A fitted model's guesses for possibly hypothetical materials (not simulated directly).

ML-r2SCAN+U gives Mo3Ga2Ba3Cs3O16 (Cmcm) an electron band mass of 5.9 m_0.
ML-r²SCAN gives CuV2LiRb4O8 (P-1) an electron band mass of 9.4 m_0.
ML-r2SCAN, without spin-orbit coupling, over all directions predicts that ScAlTe3 (scandium aluminum telluride) (Cmc21) has an electron band mass of 0.75 m_0.
ML-r2SCAN+rVV10 predicts that Cs4Ba4Tc6PbSe18 (I4/m) has an electron band mass of 4.7 m_0.